Estimated by a model fitted to DFT

ML-predicted r2SCAN+rVV10 gives hexagonal Ru(0001) grown on tetragonal Ta2B(001) a work of separation of 5.73 J/m².
ML-predicted r2SCAN+rVV10 gives trigonal BaMg2Bi2(10-11) grown on hexagonal InN(10-10) a work of separation of 1.19 J/m².
ML-predicted r2SCAN+rVV10 gives face-centered cubic Al(111) grown on orthorhombic SrZnO2(001) (remark: this method failed a lab check: work of separation) a work of separation of 1.51 J/m².
ML-predicted r2SCAN+rVV10 gives Rh(111) on B-ended AlB2(0001) (remark: this method has passed no lab check, and failed one on pairs that react) a work of separation of 4.31 J/m².
ML-predicted r2SCAN+rVV10 predicts that Fd-3m ScNi2(111) on P4/nmm LaCuOSe(102) (remark: this method failed a lab check: work of separation) has a work of separation of 1.59 J/m².
ML-predicted r2SCAN+rVV10 gives P-6m2 WC(11-20) on R-3m B(01-12) (remark: this method failed a lab check: work of separation) a work of separation of 4.45 J/m².
ML-predicted r2SCAN+rVV10 gives face-centered cubic Au(111) grown on NaCl-type HgPo(110) a work of separation of 1.43 J/m².
ML-predicted r2SCAN+rVV10 gives α-Ga(100) grown on cubic Nb3Sn(111) a work of separation of 3.33 J/m².
ML-predicted r2SCAN+rVV10 gives F-43m YNiSb(110) on Pm-3m K3AuO(110) a work of separation of 1 J/m².
ML-predicted r2SCAN+rVV10 predicts that cubic V3Sn(100) grown on tetragonal Ta2Si(101) has a work of separation of 4.53 J/m².
ML-predicted r2SCAN+rVV10 predicts that cubic LaSe(100) grown on tetragonal CuBSe2(101) (remark: this method failed a lab check: work of separation) has a work of separation of 1.13 J/m².
ML-predicted r2SCAN+rVV10 predicts that hexagonal Ru(10-11) grown on B2 LiTl(110) has a work of separation of 2.84 J/m².
ML-predicted r2SCAN+rVV10 gives P-3m1 Ta2C(01-11) on Pnnm InS(010) (remark: this method failed a lab check: work of separation) a work of separation of 2.71 J/m².
ML-predicted r2SCAN+rVV10 gives Fd-3m YNi2(100) on Cmcm HfSi2(010) a work of separation of 4.26 J/m².
ML-predicted r2SCAN+rVV10 predicts that monoclinic TaSb2(10-1) grown on tetragonal Mo5Ge3(100) has a work of separation of 1.98 J/m².
ML-predicted r2SCAN+rVV10 predicts that B2 PrCd(110) grown on tetragonal TiGa3(112) has a work of separation of 2.18 J/m².
ML-predicted r2SCAN+rVV10 predicts that hexagonal WN(0001) grown on MgCu2-type ScNi2(111) has a work of separation of 6.1 J/m².
ML-predicted r2SCAN+rVV10 predicts that tetragonal TiAlN2(001) [rock salt (100)] grown on orthorhombic SrCO3(100) (remark: this method failed a lab check: work of separation) has a work of separation of 1.14 J/m².
ML-predicted r2SCAN+rVV10 predicts that cubic BaMoO3(100) grown on tetragonal Ti2N(111) has a work of separation of 3.95 J/m².
ML-predicted r2SCAN+rVV10 gives hexagonal VB2(10-11) grown on rhombohedral Ti8C5(0001) a work of separation of 4.7 J/m².
ML-predicted r2SCAN+rVV10 gives inverse perovskite Ti3AlN(111) grown on cubic FeNi3(111) a work of separation of 4.85 J/m².
ML-predicted r2SCAN+rVV10 gives rhombohedral NiS(10-11) grown on hexagonal MoP(10-11) a work of separation of 2.53 J/m².
ML-predicted r2SCAN+rVV10 predicts that orthorhombic ZrSi(111) grown on tetragonal CuInS2(101) (remark: this method failed a lab check: work of separation) has a work of separation of 1.26 J/m².
ML-predicted r2SCAN+rVV10 gives rhombohedral B6As(10-11) grown on cubic ZnS(110) a work of separation of 2.04 J/m².
ML-predicted r2SCAN+rVV10 predicts that Fm-3m Li2Te(111) on F-43m AlP(100) has a work of separation of 0.82 J/m².
ML-predicted r2SCAN+rVV10 predicts that tetragonal Ba2PbO4(001) grown on tetragonal Ba3TiS5(001) has a work of separation of 0.66 J/m².
ML-predicted r2SCAN+rVV10 gives hexagonal MgB2(10-10) grown on hexagonal Ta2AlC(0001) a work of separation of 5.54 J/m².
ML-predicted r2SCAN+rVV10 gives F-43m InAs(110) on Pm-3m CsAu(110) a work of separation of 0.55 J/m².
ML-predicted r2SCAN+rVV10 predicts that Ni(111) on Si-ended W5Si3(110) (remark: this method has passed no lab check, and failed one on pairs that react) has a work of separation of 4.35 J/m².
ML-predicted r2SCAN+rVV10 gives orthorhombic CaCl2(110) grown on monoclinic VS4(11-1) a work of separation of 0.3 J/m².
ML-predicted r2SCAN+rVV10 predicts that hexagonal NbAu2(11-20) grown on face-centered cubic Pb(100) has a work of separation of 1.85 J/m².
ML-predicted r2SCAN+rVV10 gives cubic HoTl(110) grown on face-centered cubic Au(110) a work of separation of 2.85 J/m².